Surrogate-model predictions for materials that may not exist (not first-principles results):

With ML-r²SCAN+rVV10, we obtain for a BaAg2 (011) (Imma)/NbC (100) (Fm-3m) stack a contact potential difference Φ(BaAg2) − Φ(NbC) of -1.38 eV.
Calculations on P21/c MoO2(100) on P4/mbm V3B2(100) with ML-r²SCAN+rVV10 yield a contact potential difference Φ(MoO2) − Φ(V3B2) of 0.55 eV.
With ML-r²SCAN+rVV10, we obtain for a CoSi (110) (P2_13)/NiAl (110) (Pm-3m) stack a contact potential difference Φ(CoSi) − Φ(NiAl) of 0.22 eV.
With ML-r²SCAN+rVV10, we obtain for a Nb2C (100) (Pnma)/ZrB2 (10-11) (P6/mmm) stack a contact potential difference Φ(Nb2C) − Φ(ZrB2) of -0.65 eV.
With ML-r²SCAN+rVV10, we obtain for Fm-3m TiC(100) on P63/mmc CuS(0001) a contact potential difference Φ(TiC) − Φ(CuS) of 0.91 eV.
With ML-r²SCAN+rVV10, we obtain for a Ni3Sn4 (001) (C2/m)/Hf5Si3 (10-10) (P6_3/mcm) stack a contact potential difference Φ(Ni3Sn4) − Φ(Hf5Si3) of 0.62 eV.
With ML-r²SCAN+rVV10, we obtain for a LaZn5 (10-10) (P6/mmm)/Ni3Si (100) (Pm-3m) stack a contact potential difference Φ(LaZn5) − Φ(Ni3Si) of -1.02 eV.
Calculations on a Hf5Al3N (10-10) (P6_3/mcm)/YMg (100) (Pm-3m) stack with ML-r²SCAN+rVV10 yield a contact potential difference Φ(Hf5Al3N) − Φ(YMg) of 1.68 eV.
With ML-r²SCAN+rVV10, we obtain for a WB (001) (I4_1/amd)/TiO (20-1) (C2/m) stack a contact potential difference Φ(WB) − Φ(TiO) of 1.94 eV.
With ML-r²SCAN+rVV10, we obtain for an YMg (100) (Pm-3m)/TiSi2 (010) (Cmcm) stack a contact potential difference Φ(YMg) − Φ(TiSi2) of -2.54 eV.
Calculations on a Mg (0001) (P6_3/mmc)/WC (10-10) (P-6m2) stack with ML-r²SCAN+rVV10 yield a contact potential difference Φ(Mg) − Φ(WC) of -1.67 eV.
With ML-r²SCAN+rVV10, we obtain for a TaB2 (10-12) (P6/mmm)/Cu (100) (Fm-3m) stack, coincidence cell 2 a contact potential difference Φ(TaB2) − Φ(Cu) of -0.51 eV.
With ML-r²SCAN+rVV10, we obtain for an YSb (100) (Fm-3m)/Mo (110) (Im-3m) stack a contact potential difference Φ(YSb) − Φ(Mo) of -0.61 eV.
With ML-r²SCAN+rVV10, we obtain for Fd-3m LiGa(110) on Pm-3m LuMg(110) a contact potential difference Φ(LiGa) − Φ(LuMg) of 0.19 eV.
Calculations on a Mo5Ge3 (101) (I4/mcm)/RhSi (100) (P2_13) stack with ML-r²SCAN+rVV10 yield a contact potential difference Φ(Mo5Ge3) − Φ(RhSi) of -0.22 eV.
With ML-r²SCAN+rVV10, we obtain for a Li (100) (Im-3m)/ZrSi2 (021) (Cmcm) stack a contact potential difference Φ(Li) − Φ(ZrSi2) of -1.87 eV.
Calculations on I4/mmm TiAl3(001) on Fm-3m Co2MnSi(110) with ML-r²SCAN+rVV10 yield a contact potential difference Φ(TiAl3) − Φ(Co2MnSi) of -0.44 eV.
Calculations on Fd-3m HfMo2(110) on Im-3m W(100) with ML-r²SCAN+rVV10 yield a contact potential difference Φ(HfMo2) − Φ(W) of -0.37 eV.
With ML-r²SCAN+rVV10, we obtain for I41md NbP(001) on Im-3m Nb(110) a contact potential difference Φ(NbP) − Φ(Nb) of -0.44 eV.
Calculations on a Zr3Ge (100) (P4_2/n)/Ta (110) (Im-3m) stack with ML-r²SCAN+rVV10 yield a contact potential difference Φ(Zr3Ge) − Φ(Ta) of -1.36 eV.
Calculations on a FeNi3 (111) (Pm-3m)/Gd2BiO2 (001) (I4/mmm) stack, coincidence cell 2 with ML-r²SCAN+rVV10 yield a contact potential difference Φ(FeNi3) − Φ(Gd2BiO2) of 0.77 eV.
Calculations on a ScS (100) (Fm-3m)/V2GaC (0001) (P6_3/mmc) stack with ML-r²SCAN+rVV10 yield a contact potential difference Φ(ScS) − Φ(V2GaC) of -2.11 eV.
Calculations on a Fe2B (101) (I4/mcm)/Mo2N (001) (I4_1/amd) stack with ML-r²SCAN+rVV10 yield a contact potential difference Φ(Fe2B) − Φ(Mo2N) of 0.52 eV.
With ML-r²SCAN+rVV10, we obtain for a ZrSi2 (010) (Cmcm)/Ta3AlC2 (0001) (P6_3/mmc) stack a contact potential difference Φ(ZrSi2) − Φ(Ta3AlC2) of 0.30 eV.